Machine-learning estimates, not calculations

rhombohedral Ti₅Al₂C₃(0001) on top of hexagonal Dy(0001) by surrogate r2SCAN+rVV10 -> work of separation 2.91 J/m²